Calculated results with some random noise added

[approximate HSE06] wurtzite GaN, first-neighbour pair formed by one H atom in an interstitial position and a vacancy on the Ga sublattice: binding energy (positive if they attract) (v_Ga(0) + H_i(+1) → v_Ga–H_i(+1)) = 2.19 eV
[approximate HSE06] diamond cubic Si, Pt occupying one Si site as a nearest neighbour of Na at an interstitial site: fixed-charge binding energy (q = -1) = 1.04 eV
[approximate HSE06] baddeleyite-type HfO2, first-neighbour pair formed by an extra O atom between lattice sites and Ti at a site normally held by Hf: binding energy associated with Ti_Hf(0) + O_i(+2) → Ti_Hf–O_i(+2) = 0.55 eV
[approximate HSE06] α-quartz SiO2, interstitial F in the first coordination shell of a single N atom replacing O (remark: N_O–F_i can rearrange into a lower defect; F_i can rearrange into a lower defect): E_B (neutral) = 3.19 eV